* C6H4N10S2Zn in C2/c, S vacancy: ML-HSE06 (remark: further charges may be stable) transition level above valence band (0/-1) 3.56 eV
* Y2(CN2)3 in R-3c, Mg on Y's site: ML-r2SCAN with HSE06 band edges (remark: further charges may be stable) transition level above valence band (0/-1) 1.24 eV
* SrPTe3 in P21/c, Be on P's site: ML-HSE06 (remark: further charges may be stable) transition level above valence band (0/-1) 0.31 eV
* high-BaSi2O5, substitutional K impurity at the Ba site (K(Ba)): ML-HSE06 (remark: further charges may be stable) transition level above valence band (0/-1) 0.82 eV